Neural-network predictions for real and hypothetical materials (not simulated directly):

ML-r2SCAN, quasi-harmonic to first order run on La2Lu4O9 (P21/c) finished: average linear CTE at 300 K (r2SCAN) = 7.4 10⁻⁶/K
ML-r2SCAN, quasi-harmonic to first order run on AcPr2TaTi4O15 (P21/c) finished: average linear CTE at 300 K (r2SCAN) = 8.7 10⁻⁶/K